Estimated by a model fitted to DFT

With ML-estimated r2SCAN+rVV10, we obtain for orthorhombic SrZrO3(001) on AgGaS2(101) a work of separation of 1.28 J/m^2.
Calculations on Fd-3m ScNi2(100) on Fm-3m Yb(111) with ML-estimated r2SCAN+rVV10 yield a work of separation of 2.66 J/m^2.
With ML-estimated r2SCAN+rVV10, we obtain for Au(100) on LaBi(100) a work of separation of 1.79 J/m^2.
Calculations on P63/mmc Er(10-10) on Fm-3m TiN(100) with ML-estimated r2SCAN+rVV10 yield a work of separation of 2.46 J/m^2.
With ML-estimated r2SCAN+rVV10, we obtain for ScPt3(111) on Ru(0001) a work of separation of 4.33 J/m^2.
With ML-estimated r2SCAN+rVV10, we obtain for the interface between Pd(001) and LaGaO3(120) (orthorhombic perovskite type) (remark: this method failed a lab check: a work of adhesion's change between two substrates) a work of separation of 1.42 J/m^2.
Calculations on tetragonal YSi2(001) on TaB2(10-12) with ML-estimated r2SCAN+rVV10 yield a work of separation of 3.02 J/m^2.
With ML-estimated r2SCAN+rVV10, we obtain for Pmmn Cu3Sn(001) on R-3m NaTlO2(10-14) (remark: this method failed a lab check: work of separation) a work of separation of 0.81 J/m^2.